Estimates for ideal, clean interfaces

## Ni (100)/CuInS$_{2}$ (103)
ML-estimated r2SCAN+rVV10 results
remark: this method failed a lab check: work of separation
work of separation W$_{sep}$: 2.7 J m-2